Estimates, from a fitted model

# ML-estimated isotropic shear modulus [GPa]; ML-estimated formation enthalpy [eV/at.]; ML-estimated bulk modulus [GPa]; ML-estimated volume per atom [Å³/atom]
Ag2S4SiHg 17.3 -0.42 58 22
NbSi 114 -0.64 200 15.3
N0.95Si0.05 3.08 0.29 5.4 17.8
Ti3Si0.1Ge0.9C2 134 -0.91 190 12.2
SnLiLa3Se7 23.9 -1.75 49 26
Ba3Sn5Sb2Mo2 26.2 -0.51 46 30
CdErRbTe3 12.7 -1.18 21 35
tetragonal Zr2GaSbPd2 [I-42d] 57 -0.87 120 19.9
Zn3Ni3As2Te 34.0 -0.34 90 16.4
Ti2Ag7 37.4 -0.01 110 16.8
Ti3AlC0.92Ge0.08 93 -0.63 140 14.5
Al2Sm2BaO7 99 -3.63 160 12.2
RhGe2 60 -0.41 150 15.9
BaRbF3 17.4 -3.64 38 22
Ga0.99Ge0.01Ni 47.7 -0.46 160 12.1
Cu3SO6 33.5 -1.12 66 11.6
Co0.8Fe0.2 76 -0.04 170 11.4
ZnCsF3 23.0 -2.86 43 17.1
Pt3Si 67 -0.59 240 14.4
IrZrS 87 -1.19 180 16.4
AlTi6SbC4 116 -0.88 160 12.9
KTe5 8.5 -0.30 16 37
RuSrSe3 23.2 -1.00 69 22
cubic Co2O3 [Ia-3] 110 -1.28 240 9.0
V0.53Ta0.47B2 235 -0.69 290 8.3
CaSiSe3 17.8 -1.26 37 26
TbSi0.501Al1.169 59 -0.71 80 21
GdPrSbP 42.1 -1.48 70 27
Zr0.9Ho0.1O1.971 85 -3.80 180 11.7
In5Cu6 35.1 -0.06 90 17.1
Co15Ca5B4 58 -0.19 130 12.9
Ti2AlC0.94N0.06 115 -0.77 140 13.8